cubic ScAl3(100) contact to rhombohedral KYS2(0001)
functional: ML-r2SCAN+rVV10 with HSE06 band edges
remark: this method failed a lab check
ΦBn: 2.9 eV

hexagonal Zr5Al3C(10-10) contact to hexagonal MoS2(0001)
functional: ML-r2SCAN+rVV10 with HSE06 band edges
remark: this method failed a lab check
ΦBn: 0.6 eV